Estimates for ideal, clean interfaces

compound; method; remark; separation work [J/m²]
Pbcn FeAl3Si2(100) on I4/m Ti5Te4(110); estimated r2SCAN+rVV10; -; 0.9
Pm-3m Sc3InN(110) on F-43m DyNiSb(110); estimated r2SCAN+rVV10; this method failed a lab check: work of separation; 2.4
rhombohedral MoS2(0001)/LaOBr(001) junction; estimated r2SCAN+rVV10; -; 0.2
V3B4(001)/NdSe(100) junction; estimated r2SCAN+rVV10; -; 2.6